Values estimated by a neural network for possibly hypothetical materials (not calculations)

YNi2GaC (space group Cmcm); ML-DFT (r2SCAN); second-order elastic constant C66 58.4 GPa
Cr8Sm7V10 (space group Cmmm); ML-DFT (r2SCAN); second-order elastic constant C66 28.1 GPa
Sc5Pd2 (space group C2/c); ML-DFT (r2SCAN); second-order elastic constant C66 23.5 GPa
CsDyGeS4 (space group P212121); ML-r2SCAN+rVV10 and r2SCAN; second-order elastic constant C66 17.1 GPa
PbCr3(PO4)4 (space group Pm); ML-r2SCAN+U; second-order elastic constant C66 56.9 GPa
GeSe9Sn2 (space group P4/mmm); ML-DFT (r2SCAN); second-order elastic constant C66 22.3 GPa
Sr2Pt4InTe3 (space group P-4m2); ML-DFT (r2SCAN); second-order elastic constant C66 14.3 GPa
K2BaV4O12 (space group P4/nbm); ML-DFT (r2SCAN); second-order elastic constant C66 20.9 GPa
MgP2O4 (space group P2_1/c); ML-r2SCAN+rVV10; second-order elastic constant C66 33.2 GPa
AgBi3S5 (space group C2/m); ML-r2SCAN+rVV10; second-order elastic constant C66 21.2 GPa
Ca4MgCd2Fe3Pd2 (space group C2/m); ML-DFT (r2SCAN); second-order elastic constant C66 26.2 GPa
HfTa2Nb3 (space group P4/mmm); ML-DFT (r2SCAN); second-order elastic constant C66 39.4 GPa
HfTiMo2C4 (space group Pmmm); ML-DFT (r2SCAN); second-order elastic constant C66 213.2 GPa
ScLa4Cu6S10 (space group P-1); ML-DFT (r2SCAN); second-order elastic constant C66 41.1 GPa
Mg4Ti3O10 (space group Pbca); ML-DFT (r2SCAN); second-order elastic constant C66 92.4 GPa
NaTiTaO5 (space group Cmc2_1); ML-DFT (r2SCAN); second-order elastic constant C66 42.6 GPa
Mn4CoZnSn2 (space group P-4m2); ML-DFT (r2SCAN); second-order elastic constant C66 35.3 GPa
Ba5Sb2S2 (space group P4/mmm); ML-r2SCAN+rVV10; second-order elastic constant C66 24.1 GPa
Ti2NiRu (space group P4/mmm); ML-DFT (r2SCAN); second-order elastic constant C66 79.4 GPa
Zr2Te3S (space group P4mm); ML-DFT (r2SCAN); second-order elastic constant C66 44.4 GPa
TiV3Pd7Pt21 (space group C2/m); ML-DFT (r2SCAN); second-order elastic constant C66 115.0 GPa
CrCa2GeN (space group I4/mcm); ML-DFT (r2SCAN); second-order elastic constant C66 44.9 GPa
Au2ZrGe (space group P4/mmm); ML-DFT (r2SCAN); second-order elastic constant C66 52.1 GPa
CaH16C16NO12 (space group P-1); ML-r2SCAN+rVV10; second-order elastic constant C66 11.0 GPa